Machine-learning estimates, not calculations

{"compound": "monoclinic ZrO2", "space_group": "P21/c", "system": "In on Zr's site next to Y on Zr's site", "method": "ML-predicted DFT-HSE06", "remark": "shallow levels aren't counted", "trap depth Ec − Et (0/-2) [eV]": 4.04}
{"compound": "CaF₂", "space_group": "Fm3̄m", "system": "Mn–Ni complex (Mn_Ca–Ni_Ca)", "method": "ML-estimated DFT-HSE06", "complex binding energy for neutral pair from neutral constituents (energy cost of separating the pair) [eV]": 0.33}
{"compound": "alpha-Al2O3", "space_group": "R-3c", "system": "Mg on Al's site next to Se on O's site", "method": "ML-estimated DFT-HSE06", "remark": "shallow levels aren't counted", "trap level Et − Ev (+2/+1) [eV]": 1.13}
{"compound": "Si", "system": "vacancy-assisted diffusion of substitutional W on Si sites, charge state +1", "method": "ML-estimated DFT-r2SCAN", "migration barrier [eV]": 1.93}
{"compound": "GaN", "system": "Ba–In complex (Ba_Ga–In_Ga)", "method": "estimated DFT-HSE06", "complex binding energy for EF at midgap (energy cost of separating the pair) [eV]": -0.04}
{"compound": "β-Si₃N₄", "system": "vacancy-assisted diffusion of substitutional C on N sites, charge state 0", "method": "ML-estimated DFT-HSE06", "migration barrier [eV]": 5.12}
{"compound": "GaAs", "system": "Cu–W complex (Cu_Ga–W_Ga)", "method": "ML-DFT-HSE06", "complex binding energy for (Cu_Ga-W_Ga) (q = +1) formed from Cu_Ga (q = -1) + W_Ga (q = +2) (energy cost of separating the pair) [eV]": 1.22}
{"compound": "4H-SiC", "space_group": "P6₃mc", "system": "Al–Sn complex (Al_Si–Sn_C)", "method": "estimated DFT-HSE06", "complex binding energy for neutral pair from neutral constituents (energy cost of separating the pair) [eV]": 1.33}
{"compound": "hexagonal La2O3", "space_group": "P-3m1", "system": "Sc on La's site next to Zr on La's site", "method": "ML-estimated DFT-HSE06", "complex binding energy for neutral pair from neutral constituents (energy cost of separating the pair) [eV]": 0.21}
{"compound": "zinc-blende Si₀.₅Ge₀.₅", "system": "Sb–Se complex (Sb_Si–Se_Ge), ordered alloy", "method": "estimated DFT-HSE06", "complex binding energy for EF at the CBM (energy cost of separating the pair) [eV]": 0.86}
{"compound": "anatase TiO₂", "system": "Geᵢ migration, charge state 0", "method": "estimated DFT-HSE06", "migration barrier [eV]": 0.97}
{"compound": "zinc-blende ZnS", "system": "Tiᵢ migration, charge state +4", "method": "ML-predicted DFT-r2SCAN", "migration barrier [eV]": 1.83}